Estimates from a network trained on simulations for real and hypothetical materials.

Calculations on B on P's site in NaLuP2S6 (C2) with ML-r2SCAN+rVV10 with HSE06 band edges (remark: further charges may be stable) yield a transition level above valence band (0/-1) of 1.30 eV.

With ML-r2SCAN, we obtain for crystalline Si3Cd on amorphous Al2O3 (remark: a learned potential made the glass) a unrelaxed work of separation of 1.63 J/m².

With ML-r2SCAN+rVV10 on a learned potential's paths, we obtain for S migration by the interstitial mechanism in Zn2BeS3 (Cc) (path: the easiest) a migration barrier of 0.37 eV.

Calculations on the La-Be compound LaBe2 (No. 191) with ML-r2SCAN yield a predicted band gap of 0.00 eV.

With ML-r2SCAN+rVV10, we obtain for non-crystalline Ba42S28Sb23Te7 (remark: a learned potential made the glass) a density of 5.04 g/cm³.

With an ML model of a dielectric-dependent hybrid + spin-orbit coupling, we obtain for Ba0.5Sr0.5TiO3/SrSnO3 on a (001) LaAl0.75Ga0.25O3 substrate (remark: this method failed a lab check) a hole barrier from the first layer into the second of 1.09 eV.

With ML-G0W0 with spin-orbit coupling, we obtain for Al5O6(VO4) (No. 31) a predicted band gap of 5.75 eV.

Calculations on the (001) surface plane of vanadium chromium silicide (VCr2Si) (No. 40) with ML-r2SCAN yield an adsorption energy of H by r2SCAN of -1.12 eV.